Surrogate-model predictions

Zn (0001) (P6_3/mmc) deposited on InGaP2 (100) (P-4m2) [zincblende (110)] by surrogate r2SCAN+rVV10 (remark: this method failed a lab check: work of separation) -> work of separation 0.83 J/m²
Fm-3m YH2(111) on Pm-3m ThRh3(111) by surrogate r2SCAN+rVV10 -> work of separation 2.49 J/m²
P4/mmm CoPt(001) on Pm-3m YPt3(100) by surrogate r2SCAN+rVV10 -> work of separation 4.82 J/m²
CdP2 (100) (Pna2_1) deposited on InSbS3 (001) (Pnma) by surrogate r2SCAN+rVV10 -> work of separation 0.38 J/m²
TiW (100) (Fd-3m) [bcc (100)] deposited on ScS (100) (Fm-3m) by surrogate r2SCAN+rVV10 -> work of separation 1.99 J/m²
TaS2 (0001) (P6_3/mmc) deposited on BaNbO3 (100) (Pm-3m) by surrogate r2SCAN+rVV10 -> work of separation 1.85 J/m²
SrF2 (110) (Fm-3m) deposited on ThO2 (110) (Fm-3m) by surrogate r2SCAN+rVV10 -> work of separation 1.87 J/m²
InP (110) (F-43m) deposited on Ba2PdF6 (100) (Cmce) by surrogate r2SCAN+rVV10 -> work of separation 0.88 J/m²
F-43m ZnTe(100) on I-42d CdSiAs2(101) by surrogate r2SCAN+rVV10 -> work of separation 0.52 J/m²
ZrNi3 (0001) (P6_3/mmc) deposited on BeO (0001)A (P6_3mc) by surrogate r2SCAN+rVV10 (remark: this method failed a lab check: work of separation) -> work of separation 1.88 J/m²
Fm-3m ErSb(100) on Cmc21 MoP2(010) by surrogate r2SCAN+rVV10 -> work of separation 1.07 J/m²
B13C2 (0001) (R-3m) deposited on Na (111) (Im-3m) by surrogate r2SCAN+rVV10 -> work of separation 1.94 J/m²
NiAl (110) (Pm-3m) deposited on TiC (100) (Fm-3m) by surrogate r2SCAN+rVV10 -> work of separation 2.3 J/m²
P-3m1 SrMg2N2(0001) on P63mc CdBr2(0001) [4H polytype] by surrogate r2SCAN+rVV10 -> work of separation 0.31 J/m²
P6/mmm TaB2(10-11) on Fm-3m PbSe(111) by surrogate r2SCAN+rVV10 (remark: this method failed a lab check: work of separation) -> work of separation 0.64 J/m²
Fm-3m PtSn2(110) on Pm-3m VRh3(110) by surrogate r2SCAN+rVV10 -> work of separation 3.42 J/m²